Co8CuSn3Ge6 (Cmmm) was studied in ML-r2SCAN, where its Young's modulus equals 204 GPa.